TmCdInBiSe4 in R-3m, rhombohedral was studied in ML-r2SCAN, where its crystal binding energy relative to isolated atoms equals 3.46 eV per atom.

ZnSb2S4 in Pmn2_1, orthorhombic was studied in ML-r2SCAN, where its crystal binding energy relative to isolated atoms equals 3.03 eV per atom.

Within ML-r2SCAN, Ca3Ga2As2S2 in P6_3/mmc, hexagonal is found to have a crystal binding energy relative to isolated atoms of 4.11 eV per atom.

Within ML-r2SCAN, Ba2OS in Cm, monoclinic is found to have a crystal binding energy relative to isolated atoms of 4.99 eV per atom.

Within ML-r2SCAN+rVV10, SrLi8Cd3Si3Sn2Te16 in Imm2 is found to have a crystal binding energy relative to isolated atoms of 3.16 eV per atom.

barium copper arsenide (BaCu2As2) in P6_3/mmc, hexagonal was studied in ML-r2SCAN, where its crystal binding energy relative to isolated atoms equals 3.66 eV per atom.

the Sr-Rh compound Sr8Rh in Fm-3m, cubic was studied in ML-r2SCAN, where its crystal binding energy relative to isolated atoms equals 2.20 eV per atom.

Within ML-r2SCAN, yttrium manganese copper telluride (Y7Mn3Cu6Te3) in I-42m, tetragonal is found to have a crystal binding energy relative to isolated atoms of 4.18 eV per atom.